Predictions of a model fitted to DFT for materials that may not exist (not first-principles results):

Formula, Space group, Method, Result
BaZr2Ti4O13, C2/m, ML-r2SCAN shifted to the HSE06 gap, energy at which direct absorption first reaches 1 per micrometre 4.7 eV
monoclinic Nb2O5(001) on a cubic BeSe(110) substrate, -, ML-r2SCAN+rVV10, dipole potential step across the interface -0.7 eV
Cr4FeGe3, P-31m, ML-r²SCAN, Young's modulus 142 GPa
Li4Mg2In2Ni2O11, P1, ML-r2SCAN+U, volume magnetization μ0M 0.01 T
Ca2VAgO5, P4/nbm, ML-r2SCAN shifted to the HSE06 gap, birefringence Δn at 589 nm 0.09
Ca3LaGaPbO2, P4/nmm, ML-r²SCAN, absorptive part of the interband relative permittivity at 2 eV 11
Ca3YMg2Si6Ni12, P-6m2, ML-r²SCAN, unscreened Drude ħω_p 3.4 eV
W14MoIn, P4/mmm, ML-r²SCAN, absorptive part of the interband relative permittivity at 5 eV 21
Al10V2Ir, R-3, ML-r²SCAN, absorptive part of the interband relative permittivity at 0.5 eV 44
HgSi4N6, Cmcm, ML-r2SCAN shifted to the HSE06 gap, birefringence Δn at 589 nm 0.10
Ag4TiTe4, I-42m, ML-DD-r2SCANH with spin-orbit coupling, "smallest vertical gap relative to the band gap Eg, both from DD-r2SCANH 0.27 eV"
Zr7V2C9, P-31m, ML-r²SCAN, elastic tensor component C33 459 GPa
Mg4LaAg3, P4/mmm, ML-r²SCAN, absorptive part of the interband relative permittivity at 1 eV 36
rhombohedral Ni3S2(10-11) on a tetragonal V3B2(100) substrate, -, ML-r2SCAN+rVV10, shortest nearest-neighbor distance across the interface 2.0 Å
La2NbO5, P21/c, ML-HSE, below-gap reflectance 0.13
TlAlTiSiO6, I41/a, ML-r2SCAN+U, F_vib including zero-point energy at 298 K 46 meV per atom